Calculated results with some random noise added

| Compound | Symmetry | System | Functional | Remark | Result |
|---|---|---|---|---|---|
| HfO2 | Pca21 | Ta_Hf-H_i pair | approximate HSE06 | some electrons of Ta_Hf–H_i(-6) may be the host's own; Ta_Hf–H_i(-6) may not be converged; some electrons of Ta_Hf(-5) may be the host's own; Ta_Hf(-5) may not be converged | binding energy (Fermi level at the conduction band's bottom) -0.17 eV |
| monoclinic ZrO2 | - | Cl on O's site next to interstitial O | approximate HSE06 | - | thermodynamic charge transition level (+1/-1) from the valence band 2.47 eV |
| Si3N4 | P63/m | Sb_i carrying total charge +1, β-phase | approximate r2SCAN | - | migration energy (along [0 0 1]) 0.32 eV |
| germanium | - | nearest-neighbour configuration of the B-on-Ge substitution and one H atom in an interstitial position | approximate HSE06 | - | binding energy for all-neutral constituents 1.25 eV |
| Y2O3 | - | In_Y + V_Y complex in charge state -3, bixbyite | approximate r2SCAN | - | migration barrier (in all three dimensions) 2.23 eV |
| CaF2 | Fm-3m | nearest-neighbour configuration of one O atom in place of a host F atom and a single Ca vacancy | approximate HSE06 | O_F–v_Ca(-3) may not be converged; O_F–v_Ca can rearrange into a lower defect | location of ε(-2/-3) above the valence band edge 5.88 eV |
| cubic diamond (C) | - | nearest-neighbor pair of a tin atom occupying a carbon site and substitutional beryllium on the carbon sublattice | approximate HSE06 | - | transition level above valence band (-1/-2) 5.22 eV |
| anatase TiO2 | I41/amd | yttrium on the titanium site paired with yttrium on the titanium site | approximate HSE06 | - | binding energy for Y_Ti(-1) + Y_Ti(-1) → Y_Ti–Y_Ti(-2) -0.54 eV |
| Hf0.5Zr0.5O2 in hafnia's polar orthorhombic form, with Hf and Zr in alternate (001) planes | - | Fe(i) carrying total charge +3, unpaired electrons: 1 | approximate r2SCAN | If the spin changes on the way, to 3 unpaired electrons, the barrier in r2SCAN in the smaller cell could be as low as 2.37 eV; If the spin changes on the way, to 5 unpaired electrons, the barrier in r2SCAN could be as low as 2.23 eV; If the spin changes on the way, to 5 unpaired electrons, the barrier in HSE06 could be as low as 2.06 eV | energy barrier for diffusion (excluding formation) (along [1 0 0]) 3.1 eV |
| hafnon (HfSiO4) | - | substitutional phosphorus on the silicon sublattice beside nitrogen on the oxygen site | approximate HSE06 | N_O–P_Si(-4) has rearranged away from the named sites; some electrons of N_O–P_Si(-4) may be the host's own; some electrons of P_Si(-5) may be the host's own; P_Si(-5) may not be converged | binding energy evaluated at the conduction band's bottom -0.86 eV |
| rutile SnO2 | - | Ga_Sn-Zn_Sn complex | approximate HSE06 | the host may rearrange around Ga_Sn–Zn_Sn(-1) | binding energy at E_F = mid-gap 0 eV |
| wurtzite AlN | P63mc | complex of Hf replacing an Al atom and a S_N substitution | approximate HSE06 | - | transition level above valence band (+1/0) 4.5 eV |